None of the values below was calculated or measured; each is a machine-learned estimate of what the named method would yield. Some random noise has been added.

At the ML-HSE06 level, the pair binding strength (energy by which the neutral pair lies below its separate neutral constituents) for Re occupying one Ge site with Zn substituting for Ge as its nearest neighbour in Ge is about 0.1 eV.
The ML-r2SCAN impurity-modified work of separation for K(110) on calcium hexaboride-type YB6(111) with 4.2e14 atoms/cm² of O trapped beneath the film (remark: not checked against measurements) is 1.2 J/m2.
For Fe at an interstitial site immediately neighbouring interstitial Al in SnO2 (P42/mnm), ML-HSE06 gives the defect-pair binding energy (all species neutral, positive for attraction) as -1.1 eV.
The ML-r2SCAN functional places the bulk-to-interface transfer energy (dopant energy at the best interface site minus that in the semiconductor) for Ga occupying one Si site located at the Si(110)/YC2 boundary (remark: an idealized interface) at -0.9 eV.
With exchange and correlation described by ML-r2SCAN, the segregation energy (best interface site versus semiconductor bulk, negative values favour pile-up) for the W interstitial at the junction of Rh and Ge(110) (remark: an idealized interface) is about -3.8 eV.
For TiN(001)/Ti-ended TiB2(0001) (aluminium diboride structure) with H at a dose of 2.1e14 cm^-2 between film and substrate (remark: not checked against measurements), the relaxed interfacial work of separation at the ML-r2SCAN level of theory is about 2.5 J/m2.
